A fitted model's guesses for known or invented materials

InPO₃ (space group P2₁, No. 4) by ML-DFT-r2SCAN → Fröhlich polaron constant α of conduction electrons 4.8
Rb₃SbO₄ (space group P6₃, No. 173) by ML-DFT-r2SCAN → Fröhlich polaron constant α of conduction electrons 3.57
SrCaPt3O8 (space group C2/c) by ML-DFT-r2SCAN → Fröhlich polaron constant α of conduction electrons 2.79
ZnIn2O4 (space group P4122) by ML-DFT-r2SCAN → Fröhlich polaron constant α of conduction electrons 0.98
Li₂CoGeS₄ (space group Pc, No. 7) by ML-DFT-r2SCAN → Fröhlich polaron constant α of conduction electrons 1.83
YPO₃ (space group R3m, No. 160) by ML-DFT-r2SCAN → Fröhlich polaron constant α of conduction electrons 2.51
Li₃VMo₂Se₅S₃ (space group C2, No. 5) by ML-r2SCAN+rVV10 and r2SCAN → Fröhlich polaron constant α of conduction electrons 0.304
Mn2BN2F (space group Pnma) by ML-DFT-r2SCAN → Fröhlich polaron constant α of conduction electrons 1.88
Tl2HfSe3 (space group C2/m) by ML-r2SCAN+rVV10 and r2SCAN → Fröhlich polaron constant α of conduction electrons 1.69
Mg₄OSe₃ (space group P4̄3m, No. 215) by ML-DFT-r2SCAN → Fröhlich polaron constant α of conduction electrons 0.87
Sr₂Si₉BrN₁₃ (space group Pm, No. 6) by ML-r2SCAN+rVV10 and r2SCAN → Fröhlich polaron constant α of conduction electrons 2.71
LaY3Bi2Te3O6 (space group R3m) by ML-DFT-r2SCAN → Fröhlich polaron constant α of conduction electrons 1.41
Cs₃CrH₇ (space group P4₂/mnm, No. 136) by ML-DFT-r2SCAN → Fröhlich polaron constant α of conduction electrons 4.4
MgInGaS₄ (space group I4̄, No. 82) by ML-r2SCAN+rVV10 and r2SCAN → Fröhlich polaron constant α of conduction electrons 0.80
K₆Si₆Ag₃P₉Rh₂ (space group C2, No. 5) by ML-r2SCAN+rVV10 and r2SCAN → Fröhlich polaron constant α of conduction electrons 0.79
SrMg₂P₂ (space group P3̄m1, No. 164) by ML-DFT-r2SCAN → Fröhlich polaron constant α of conduction electrons 0.93